KCa2Cl5 (#14) | ML-r²SCAN+rVV10 | volume per atom 25.6 Å³ per atom
Cd2Be2TeO3 (C2) | ML-r2SCAN | estimated minimum direct energy gap 1.68 eV
C6H9I3N2O5Sn (#2) | ML-r²SCAN+rVV10 shifted to the HSE06 gap | constringence 14.7
Rb3CeU2O9 (#156) | ML-r2SCAN | maximum local magnetic moment 0.78 Bohr magnetons
HgTaSe3 (#1) | ML-r²SCAN+rVV10 | DOS at the Fermi level 0.174 per eV per atom
In0.125Ga0.875As/Al0.75Ga0.25As interface on a (110) Ge substrate | ML-HSE06 + SOC | estimated energy gap of In0.125Ga0.875As 1.12 eV
ScPdIrO6 (#163) | ML-r2SCAN | net magnetic moment μ 0.047 Bohr magnetons per atom
Ti2Pt3 (#63) | ML-r2SCAN | vibrational contribution to the free energy at 600 K -186 meV atom⁻¹
Nb2WCo9 (#123) | ML-r2SCAN | ε″ (interband, 2 eV) 52.0
Ba3CuTi2O8 (#12) | ML-r2SCAN | estimated V(dE_g/dV) 0.46 eV
V2Fe3Co3 (#47) | ML-r2SCAN | DOS at the Fermi level 0.75 per eV per atom
KSm3F10 (#225) | ML-r2SCAN | sub-bandgap reflectance 0.0435